Estimated by a model fitted to DFT

| Formula | Theory | Remark | Interfacial work of separation [J/m^2] |
|---|---|---|---|
| hexagonal CuS(0001)/orthorhombic Ir2Si(001) | estimated r2SCAN+rVV10 | - | 2.16 |
| interface between Au(111) and Sc-terminated aluminium diboride-structured ScB2(0001) | estimated r2SCAN+rVV10 | this method has passed no lab check, and failed one on pairs that react | 3.41 |
| hexagonal Ru2B3(10-10)/WC-type MoP(0001) | estimated r2SCAN+rVV10 | - | 5.9 |
| Pm-3m TmTl(111) on P3112 V6C5(0001) | estimated r2SCAN+rVV10 | - | 3.37 |
| orthorhombic BaAg2(011)/tetragonal LaCuOSe(101) | estimated r2SCAN+rVV10 | this method failed a lab check: work of separation | 0.84 |
| Pm-3m RuAl(111) on Pnma BaCu2Se2(101) | estimated r2SCAN+rVV10 | this method failed a lab check: work of separation | 2.57 |
| zircon-type CaCrO4(100)/hexagonal LiO(10-10) | estimated r2SCAN+rVV10 | - | 0.4 |
| I4/mcm Ta2Si(112) on P63/mmc Na3P(10-10) | estimated r2SCAN+rVV10 | this method failed a lab check: work of separation | 2.01 |